Estimates, from a fitted model

Columns: ML-estimated band gap [eV]; ML-estimated bulk modulus [gigapascals]; ML-estimated average atomic volume [Å³]; ML-estimated hardness [GPa]
CsSmMnS₃ 2.29, 32.0, 28, 1.86
ZnAgPS₃.₂Se₀.₈ 2.63, 43.8, 21, 3.04
Al₀.₉In₀.₁N 4.96, 193, 10.9, 15.7
Ba₁.₆Zn₀.₄H₃I 3.47, 25.2, 23, 1.88
CaAlSnH 0.55, 42.5, 21, 3.19
TbEuGa₄B₄O₁₅ 3.33, 173, 10.1, 12.6
Ga₁.₇₅As₀.₂₅Te₀.₃ 0.90, 49.0, 23, 2.65
Ca₂FeSbO₆ 2.28, 171, 11.6, 10.0
CrGa₀.₁Fe₁.₉Pb₆O₁₂ 1.82, 55, 15.8, 2.97
Bi₀.₁₇Y₀.₈₃NbO₄ 3.96, 161, 12.5, 5.7
Bi₂SnCdO₆ 2.66, 107, 14.4, 4.90
K₁.₈Tl₀.₂PdF₄ 2.53, 29.8, 17.6, 1.59
Dy(InSe₂)₃ 1.08, 49.0, 26, 2.01
Er₀.₉₄Y₀.₀₆In₃S₆ 1.27, 72, 22, 2.65
Sr₃Nd₂Ga₁.₆B₂.₄O₁₂ 4.92, 122, 12.6, 7.6
HoSBr 3.71, 26.2, 29, 1.80
LiCaF₃ 11.51, 75, 11.1, 1.56
FeBiI₆ 1.57, 11.8, 40, 0.78
Bi₃S₂ClO₁₁ 3.86, 64, 14.4, 2.19
Cd0.2In2.4Ag0.384Cu0.016Te4 0.69, 28.1, 34, 1.43
Na2AlGaO4 5.30, 82, 12.7, 4.99
CsNb₀.₂Ta₀.₈Se₂O₇ 4.15, 29.7, 17.0, 3.06
CaCdTiS4 1.99, 51, 22, 2.54
ZnSe₀.₅₅S₀.₄₅ (F4̄3m) 2.97, 70, 21, 1.61